| Crystal | Symmetry | Method | Unscreened plasma energy of free electrons [eV] |
|---|---|---|---|
| La₃CoSn | Pm3̄m, cubic | ML-DFT (r2SCAN) | 3.93 |
| Ag₂Pd₄Zn | C2/m, monoclinic | ML-DFT (r2SCAN) | 5.09 |
| ZrLaIr₂ | P4/mmm, tetragonal | ML-DFT (r2SCAN) | 5.13 |
| Sr3NiIn | C2/m | ML-DFT (r2SCAN) | 2.29 |
| Ti12Sb2PdPt | P-3m1 | ML-DFT (r2SCAN) | 1.94 |
| YGa12Pd6Au3 | R3m | ML-DFT (r2SCAN) | 4.65 |
| CaPt₂O₄ | I4₁/a, tetragonal | ML-DFT (r2SCAN) | 2.69 |
| Sr₃Pd₃Cu | C2/m, monoclinic | ML-DFT (r2SCAN) | 2.89 |
| Ba₅Mg₄Au₄ | I4/m, tetragonal | ML-DFT (r2SCAN) | 2.61 |
| SbSc₈Zn₂ | C2/m, monoclinic | ML-DFT (r2SCAN) | 1.57 |
| SrCaLa₂Ni | P4/mmm, tetragonal | ML-DFT (r2SCAN) | 2.77 |
| NbCo2Zn | P4/mmm | ML-DFT (r2SCAN) | 3.54 |
| La₃Mg₃Sc₂Zn₁₁Cu₈Pd₃ | Cmmm, orthorhombic | ML-DFT (r2SCAN) | 3.91 |
| LaAu₂B₂ | I4/mmm, tetragonal | ML-DFT (r2SCAN) | 5.14 |
| Hf₂ZrZn₆ | P6/mmm, hexagonal | ML-DFT (r2SCAN) | 4.46 |
| Ta₃AsS₃ | P6₃/m, hexagonal | ML-DFT (r2SCAN) | 2.01 |
| ZrNi4Ga2Sn | R-3m | ML-DFT (r2SCAN) | 4.63 |
| Ti₂MnCo₃ | Cmmm, orthorhombic | ML-DFT (r2SCAN) | 3.54 |
| Ca2LaGe | P42/n | ML-DFT (r2SCAN) | 1.39 |
| Mg18Sc6Cu3Pd2 | Amm2 | ML-DFT (r2SCAN) | 3.18 |
| Y₅SiSe₄ | Immm, orthorhombic | ML-r2SCAN+rVV10 | 4.53 |
| OsNi₃Pt₂ | Cmmm, orthorhombic | ML-DFT (r2SCAN) | 4.46 |
| YCa₂CoIr | I4mm, tetragonal | ML-DFT (r2SCAN) | 2.41 |
| Y₂Sc₃Ru₂ | C2/m, monoclinic | ML-DFT (r2SCAN) | 2.38 |